Estimates for ideal, clean interfaces

Na(110)/Y-terminated aluminium diboride-type YB₂(112̄1) interface / surrogate r2SCAN+rVV10 (remark: this method has passed no lab check, and failed one on pairs that react) / work of separation: 0.79 J/m²
cubic BaNbO₃(110)/cubic Pd₃Sn(111) stack / surrogate r2SCAN+rVV10 / work of separation: 1.21 J/m²
cubic Ag(111)/cubic Li(111) stack / surrogate r2SCAN+rVV10 / work of separation: 1.64 J/m²
tetragonal Nb₃B₂(111)/cubic Ti₃InN(110) stack / surrogate r2SCAN+rVV10 / work of separation: 4.69 J/m²
Pm-3m AuZn(100) on P21 HfZrO4(001) [ferroelectric hafnia (100)] / surrogate r2SCAN+rVV10 (remark: this method failed a lab check: work of separation) / work of separation: 1.23 J/m²
tetragonal AgLaOS(001)/monoclinic Ca₃WO₆(001) stack / surrogate r2SCAN+rVV10 / work of separation: 1.48 J/m²
cubic TbN(100)/cubic BaSe(100) stack / surrogate r2SCAN+rVV10 / work of separation: 0.47 J/m²
orthorhombic Hf₃AlN(021)/rhombohedral KDyS₂(101̄4) stack / surrogate r2SCAN+rVV10 (remark: this method failed a lab check: work of separation) / work of separation: 1.5 J/m²
orthorhombic Ni₂Ge(001)/tetragonal NbPd₃(001) stack / surrogate r2SCAN+rVV10 / work of separation: 4.33 J/m²
TaN(101̄0) [P6̄2m]/cubic NiAl(110) stack / surrogate r2SCAN+rVV10 / work of separation: 3.21 J/m²
cubic NbN(100)/cubic Pd₁₆S₇(110) stack / surrogate r2SCAN+rVV10 / work of separation: 2.03 J/m²
W(100) [Pm3̄n]/cubic RuAl(111) stack / surrogate r2SCAN+rVV10 / work of separation: 5.89 J/m²
Al(111) on BeO(11−20) (wurtzite structure) / surrogate r2SCAN+rVV10 (remark: this method failed a lab check: a work of adhesion's change between two substrates) / work of separation: 0.45 J/m²
P3121 IrGe4(10-10) on P63/mcm Sc5Ge3(10-11) / surrogate r2SCAN+rVV10 / work of separation: 2.37 J/m²
cubic BaNbO₃(100)/cubic Al(110) stack / surrogate r2SCAN+rVV10 / work of separation: 1.4 J/m²
cubic HfIr₃(110)/rhombohedral B₁₃C₂(0001) stack / surrogate r2SCAN+rVV10 / work of separation: 4.71 J/m²